ML estimates for real and hypothetical materials (not simulated directly)

CuNiAs<sub>8</sub>Ru<sub>3</sub>Rh<sub>3</sub> (Cmm2) / ML-r2SCAN (remark: without LO-TO splitting) / highest-frequency Γ mode without LO–TO splitting: 301 cm^-1